| formula | functional | remark | Young's modulus of elasticity [GPa] |
|---|---|---|---|
| amorphous S41Ge30Se29 | ML-r2SCAN+rVV10 | a learned potential made the glass | 15.3 |
| amorphous Hf87Nb7Ta6 oxide | ML-r2SCAN+rVV10 | a learned potential made the glass | 143 |